Machine-learning estimates

ML-r2SCAN predicts that ordered Zr0.125Ti0.875V2O7 (#148) has an estimated least direct gap slope with log volume of -1.10 eV.